Predictions of a model fitted to DFT (not first-principles results):

[ML-r²SCAN+rVV10] LaInS2 in P63/mmc: ab-plane hole mass = 0.7 mₑ
[ML-r²SCAN+U] CuPt(BO₃)₂ in R3̄, rhombohedral: ab-plane hole mass = 3 mₑ
[ML-r2SCAN] Fr₃(B₁₂H₁₂)I in R3̄m, rhombohedral: ab-plane hole mass = 2.8 mₑ
[ML-r2SCAN] Cs₂ZrTe₃O₁₂ in R3̄m, rhombohedral: ab-plane hole mass = 6 mₑ
[ML-r²SCAN+rVV10] Mn₂AtBr₃ in R3̄m, rhombohedral: ab-plane hole mass = 0.9 mₑ
[ML-r²SCAN+rVV10] Rb₂Cd₂Cl₃F₃ in P6₃/m, hexagonal: ab-plane hole mass = 5 mₑ
[ML-r²SCAN+rVV10] KYCaBr₆ in P3̄1c, trigonal: ab-plane hole mass = 9 mₑ
[ML-r²SCAN+U+rVV10] Zn3CoCl8 in R-3m: ab-plane hole mass = 2.6 mₑ
[ML-r2SCAN] NaIn(CO₃)₂ in R3̄, rhombohedral: ab-plane hole mass = 4 mₑ
[ML-r2SCAN] Zr₂FeNiSb₂ in I4̄2d, tetragonal: ab-plane hole mass = 1.5 mₑ
[ML-r2SCAN] MgIrF₆ in P3̄1c, trigonal: ab-plane hole mass = 17 mₑ
[ML-r2SCAN] PdZrF₆ in P4̄2m, tetragonal: ab-plane hole mass = 15 mₑ